hafnium monosilicide(210) (Pnma) | ML-DFT (r2SCAN) | r²SCAN adsorption energy of H: -0.19 eV
LiTlPaCl$_6$ (P$\bar{3}$1c) | ML-r²SCAN+rVV10 | formation enthalpy: -2.01 eV atom⁻¹
W (Pm-3n), dilute Co solute | ML-DFT (r2SCAN) | solution enthalpy referenced to the pure solute element: 0.76 eV
W (110)/IrO$_2$ (100) | ML-r²SCAN+rVV10 (remark: this method failed a lab check) | interfacial cleavage energy: 4.81 J/m²